| Compound | Symmetry | Case | Theory | Specific surface energy [J/m2] |
|---|---|---|---|---|
| La2Nb4P2AuC3 | Cmcm | (130) surface | ML-r2SCAN meta-GGA | 1.41 |
| Y-Os-Be compound Y2OsBe8 | P4/mmm, No. 123 | (001) facet | ML-r2SCAN meta-GGA | 1.44 |
| calcium (110) | Fm-3m, No. 225 | - | ML-r2SCAN meta-GGA | 0.55 |
| Mg4Ti3Be2O12 | P-1 | (3-11) surface | ML-r2SCAN+U | 1.20 |
| Na-Sr-Pd compound NaSr2Pd | C2/m, No. 12 | (111) facet | ML-r2SCAN meta-GGA | 0.34 |
| zirconium tantalum silicide ZrTaSi | P4/nmm, No. 129 | (001) facet | ML-r2SCAN meta-GGA | 2.18 |
| barium oxide (100) | P4_2/m, No. 84 | - | ML-r2SCAN meta-GGA | 0.40 |
| Cu3PS2 (131) | C2/c, No. 15 | - | ML-r2SCAN meta-GGA | 0.37 |